A fitted model's guesses for possibly hypothetical materials (not calculations).

ML-DFT-HSE06 predicts that a-As-Te-Si (28 at.% Te and 22 at.% Si, balance As) (remark: a learned potential made the glass) has an estimated energy gap excluding band tails of 1.65 eV.
ML-DFT-r2SCAN predicts that amorphous Si88Sr12 oxide (remark: a learned potential made the glass) has an estimated electronic band gap taking tail states into account of 4.45 eV.
ML-DFT-r2SCAN gives a-Si34.2Mg3O45.9N17 (remark: a learned potential made the glass) an estimated electronic band gap taking tail states into account of 3.76 eV.
ML-r2SCAN+D3 predicts that a-Te-As-S-Sb (18 at.% As, 16 at.% S and 4 at.% Sb, balance Te) (remark: a learned potential made the glass) has an estimated energy gap excluding band tails of 1.01 eV.
ML-DFT-HSE06 gives a-S-Ge-Si (16 at.% Ge and 14 at.% Si, balance S) (remark: a learned potential made the glass) an estimated energy gap excluding band tails of 3.28 eV.
ML-DFT-r2SCAN gives amorphous S oxynitride with 40% N (remark: a learned potential made the glass) an estimated electronic band gap taking tail states into account of 2.82 eV.
ML-DFT-HSE06 predicts that a-Ge-Se-Ta (42 at.% Se and 4 at.% Ta, balance Ge) (remark: a learned potential made the glass) has an estimated energy gap excluding band tails of 1.66 eV.
ML-DFT-HSE06 gives a-Ga-As-Si (27 at.% As and 17 at.% Si, balance Ga) (remark: a learned potential made the glass) an estimated energy gap excluding band tails of 1.95 eV.
ML-DFT-r2SCAN gives a-Y21.4Si13.8Sc3.1O56.8N4.9 (remark: a learned potential made the glass) an estimated electronic band gap taking tail states into account of 3.92 eV.
ML-r2SCAN+D3 predicts that a-Se-Si-Te-Ge-Sb (26 at.% Si, 19 at.% Te, 14 at.% Ge and 13 at.% Sb, balance Se) (remark: a learned potential made the glass) has an estimated energy gap excluding band tails of 1.35 eV.
ML-r2SCAN+D3 gives a-S-Si-Se-Ga (27 at.% Si, 21 at.% Se and 19 at.% Ga, balance S) (remark: a learned potential made the glass) an estimated energy gap excluding band tails of 2.12 eV.
ML-DFT-HSE06 predicts that a-Se-Si-Ga-Ge (16 at.% Si, 16 at.% Ga and 10 at.% Ge, balance Se) (remark: a learned potential made the glass) has an estimated energy gap excluding band tails of 2.46 eV.